Wherever a method is named below, the value is a machine-learned estimate of what it would give, not a calculation or measurement. Some random noise has been added.

As for the (Cu_i + Cl_S) complex in zinc-blende ZnS, the association energy (neutral pair from neutral constituents, energy released on pairing) with ML-estimated HSE06 comes out at 0.54 eV.
Result for a pair made of a molybdenum interstitial and substitutional gallium on the silicon site in 4H-silicon carbide (P6₃mc), ML-estimated HSE06 level, pairing energy (neutral pair from neutral constituents, energy released on pairing): 3.1 eV.
The binding energy of the complex for neutral defects (positive if bound) that ML-estimated HSE06 assigns to the Co-F pair (Co$_{i}$–F$_{O}$) in tetragonal O$_3$SrTi is about 0.28 eV.
Checked the ML-estimated HSE06 binding energy (positive if they attract) (between neutral defects) for the H–Pd complex (H_As–Pd_i) in CuAu-type In0.5Ga0.5As (an ordered alloy) and got 1.7 eV.
This section concerns Co incorporated on the B sublattice adjacent to the Hf interstitial (Co$_\text{B}$–Hf$_\text{i}$) in c-BN, whose binding energy (positive if they attract) (between neutral defects) in ML-estimated HSE06 is about 5.3 eV.
The ML-estimated HSE06 binding energy Eb for neutral pair from neutral constituents (positive = bound) for substitutional Cu on the Si site neighboring Nb in an interstitial position (Cu_Si–Nb_i) in 3C-carborundum is 5.82 eV.
Q: What is the ML-estimated HSE06 pairing energy (neutral defects, positive = bound) for a vacancy of As next to P on Ga's site in CuAu-I ordered InGaAs2 (P-4m2, an ordered alloy)? A: 2.0 eV.
ML-estimated HSE06 | silicon on the calcium site next to a silver interstitial defect in cubic CaF2 | complex binding energy (energy cost of separating the pair) for neutral defects | about -0.30 eV
For the O-vacancy pair (O(P)–Vac(In)) in ZB InP, the ML-estimated HSE06 pair binding energy (energy cost of separating the pair) for neutral defects is about 2.0 eV.
The ML-estimated HSE06 data give the binding energy of the complex (isolated defects minus complex) for neutral defects for Bi on O's site next to Si on O's site in rutile SnO2 (P42/mnm) as -2.0 eV.
With exchange and correlation described by ML-estimated HSE06, the binding energy (positive if they attract) (between neutral defects) for a hafnium–zinc defect pair (Hf(i)–Zn(i)) in ZB InP is 0.5 eV.
